Estimates from a network trained on simulations (not simulated directly):

Q: What does ML-r2SCAN give for orthorhombic MgCaMnS3 (Pnma, orthorhombic)?
A: The total magnon bandwidth W_mag is 32 meV.

Q: What does ML-r2SCAN give for Mg2SiSe2O8 (P21)?
A: The maximum phonon wavenumber is 1024 cm⁻¹.

Task: estimate the ML-r²SCAN+U result for Yb2(AsO4)(OH) (Pnnm).
Answer: electron DOS effective mass 19.1 mₑ

Q: What does ML-r2SCAN give for monoclinic HfTa2O7 (C2/m, monoclinic) (at 300 K)?
A: The volumetric specific heat at constant volume is 2.32 MJ/(m³ K).

Q: What does ML-r²SCAN shifted to the HSE06 gap give for Ba6Sr2CaH18 (I4/m)?
A: The n(E ⊥ c) at 589 nm is 2.03.

Task: estimate the ML-HSE06 result for the monoclinic Pb(NH3)2Br2 (001) surface (C2/m, monoclinic) (from the bulk band edges).
Answer: conduction band minimum below the vacuum level 2.65 eV

Task: estimate the ML-r2SCAN result for Al2Se2S (Cc).
Answer: electron–LO-phonon coupling constant αe 0.81

Task: estimate the ML-r²SCAN+U result for tetragonal Sr2MnSb2O7 (P-421m, tetragonal).
Answer: tensile modulus 66 GPa

Q: What does ML-r2SCAN give for triclinic Y3AmAl2Cu3O12 (P1, triclinic)?
A: The estimated Eg (with SOC) is 0.15 eV.

Q: What does ML-r2SCAN give for orthorhombic ordered Ba0.5Ca0.5Ni2P2 (Amm2, orthorhombic)?
A: The ε2^inter(0.5 eV) is 52.

Q: What does ML-r²SCAN+U give for orthorhombic CaV2O4 (C2221, orthorhombic)?
A: The μ0M is 0.000 T.

Task: estimate the ML-r2SCAN result for monoclinic Zr8C2Ba3 (C2/m, monoclinic).
Answer: minimum unscreened plasma energy over polarizations 1.26 eV